# Learned estimates of DFT results for real and hypothetical materials (not first-principles results)

Task: estimate the ML-r2SCAN with HSE06 band edges result for a Cl-on-F antisite in KAsClF$_3$ [P-1] (remark: further charges may be stable).
Answer: acceptor ionization energy (−1/0) 4.28 eV

Task: estimate the ML-r2SCAN result for the (010) surface of Ba3CaAlIn9Ag6 [Cmc21].
Answer: work function Φ 3.59 eV

Task: estimate the ML-r2SCAN result for amorphous SiO2/HfO2 with an oxide layer of 50% Rb and 50% Zr (remark: a learned potential made the glass; this method failed a lab check; the HfO2 is largely crystalline).
Answer: V$_t$ shift -1.154 V

Task: estimate the ML-r2SCAN+rVV10 result for V$_{16}$AsSe$_{15}$ [Cm].
Answer: orientation-averaged linear expansion coefficient α(300 K) 10.7 ppm/K

Task: estimate the ML-r2SCAN+rVV10 result for Ba$_5$SiSb$_2$ [Pnma].
Answer: effective mass of a hole (m*$_h$) 1.45 m_e

Q: What does ML-r2SCAN+rVV10 give for the Zn$_2$Al (110) surface [Cccm]?
A: The work function Φ is 4.28 eV.

Task: estimate the ML-PBE0 result for LaLuSiO$_5$ [P2$_1$/c].
Answer: ε$_{inf}$ 3.36

Q: What does ML-HSE06 + SOC give for an InP/In$_{0.1875}$Al$_{0.8125}$As$_{0.75}$Sb$_{0.25}$ heterostructure, strained to GaAs$_{0.625}$Sb$_{0.375}$ (110) (remark: this method failed a lab check)?
A: The conduction band offset E$_c$(second layer) − E$_c$(first layer) is 0.52 eV.

Task: estimate the ML-r2SCAN with hybrid band edges result for the amorphous Pr$_{0.7}$Nb$_{0.3}$O$_{1.8}$–GaN interface (remark: a learned potential made the glass; this method failed a lab check; 4f levels left out).
Answer: conduction band offset E$_c$(insulator) − E$_c$(semiconductor) 1.47 eV

Task: estimate the ML-HSE06 + SOC result for In0.6875Al0.3125As0.4375P0.5625/Al0.75Ga0.25As0.875Sb0.125 on Ge(001) (remark: this method failed a lab check).
Answer: valence band offset E$_v$(first layer) − E$_v$(second layer) -0.10 eV

Task: estimate the ML-r2SCAN+rVV10 result for C$_8$H$_{14}$O$_4$ [I-43d].
Answer: CBM effective mass 3.5 m_e

Q: What does ML-r2SCAN give for the La$_3$ThO$_6$I (001) surface [Cmcm] (from the bulk band edges)?
A: The ionisation energy is 5.93 eV.

Q: What does ML-r2SCAN+rVV10, from the Fermi surface give for Na$_2$SrBi$_2$ [P4/nmm]?
A: The mean plasma frequency is 4.18 eV.

Q: What does ML-HSE06 give for the (100) surface of In2Al3As5 [I-4m2] (from the bulk band edges)?
A: The ionisation energy is 5.51 eV.

Q: What does ML-HSE06 + SOC give for a CdSe/Al$_{0.5}$Ga$_{0.5}$Sb heterostructure, strained to GaSb (001) (remark: this method failed a lab check)?
A: The conduction band offset E$_c$(second layer) − E$_c$(first layer) is 1.13 eV.

Task: estimate the ML-r2SCAN result for Sm6MoO12 [R-3].
Answer: E$_f$ -3.48 eV per atom